Machine-learning estimates, not calculations

Co<sub>2</sub>Al<sub>9</sub>(001)/Ba<sub>2</sub>BiSbO<sub>6</sub>(01-12) interface; ML-predicted r²SCAN+rVV10 (remark: this method failed a lab check: work of separation); interface separation energy 1.43 J m⁻²
BeO(10-10)/SrCaSn(001) interface; ML-predicted r²SCAN+rVV10; interface separation energy 1.03 J m⁻²
CuInO<sub>2</sub>(11-20)/rhombohedral CuAlO<sub>2</sub>(01-12) interface; ML-predicted r²SCAN+rVV10; interface separation energy 1.13 J m⁻²
Ti<sub>2</sub>O(0001)/AgAlO<sub>2</sub>(11-20) interface; ML-predicted r²SCAN+rVV10 (remark: this method failed a lab check: work of separation); interface separation energy 4.48 J m⁻²
ScAl<sub>3</sub>(100)/TmIn<sub>3</sub>(100) interface; ML-predicted r²SCAN+rVV10; interface separation energy 1.97 J m⁻²
P42/mnm CrO2(101) on P63/mmc Ti(10-10); ML-predicted r²SCAN+rVV10; interface separation energy 5.73 J m⁻²
V<sub>5</sub>Si<sub>3</sub>(100)/NbGa<sub>3</sub>(101) interface; ML-predicted r²SCAN+rVV10; interface separation energy 3.9 J m⁻²
CoPt(101)/ScB<sub>2</sub>(11-20) interface; ML-predicted r²SCAN+rVV10; interface separation energy 3.86 J m⁻²